A fitted model's guesses for materials that may not exist (not first-principles results)

ML-r2SCAN+rVV10 predicts that Co2 Hg3 Sb4 (C2/m) has an absolute DOS spin polarization at EF of 0.7 %.

ML-r2SCAN+rVV10 gives Co1 Se5 Y6 (C2/m) a largest spin magnetic moment in an atom-centered sphere of 0.87 Bohr magnetons.